According to ML-r2SCAN+rVV10, monolayer PtTe2 on Mg(0001) has an energy per unit area to separate the interface into unrelaxed slabs of 0.7 J/m2.

According to ML-r2SCAN+rVV10, the (102) surface of FrMgInNF9 (space group I41/acd) has an E_surf of 0.4 J/m2.

At the ML-r2SCAN+rVV10 level, Ni(111) on Nb2O5(100) (B-type pentoxide structure) (remark: this method failed a lab check) shows an ideal work of separation of 1.3 J/m2.

According to ML-r2SCAN+rVV10, double-layer CaCl2O4 (remark: this method failed a lab check) has a W_sep of 0.31 J/m2.

According to ML-r²SCAN, Mg2Nb3In2Pt2Rh4 (space group Fm-3m) has an estimated band gap of 0.0 eV.

According to ML-HSE06 on a learned potential's paths, Al_i migration in Ga3AlP4 (space group I-42m) (ion charge: 3, path: the easiest) has an E_m of 1.3 eV.

According to ML-r²SCAN, a (11-1) slab of SrAg2GeSeS3 (space group P1) (from the bulk band edges) has an ionization energy of 4.5 eV.

At the ML-r²SCAN level, non-crystalline SrO–HfO2–B2O3 (49.2 mol% SrO, 39.1 mol% HfO2, 11.7 mol% B2O3) (remark: a learned potential made the glass) shows an ε_s of 13.